These calculated values have been blurred a little, so none is exact

Task: estimate the approximate HSE06 result for the O_C-V_C pair in diamond.
Answer: transition level above valence band (0/-1) 3.47 eV

Task: estimate the approximate HSE06 result for substitutional N on the O site next to Ge substituting for La in hexagonal La2O3 (remark: some electrons of Ge_La–N_O(-4) may be the host's own).
Answer: binding energy (positive if they attract) (Ge_La(-3) + N_O(-1) → Ge_La–N_O(-4)) 0.2 eV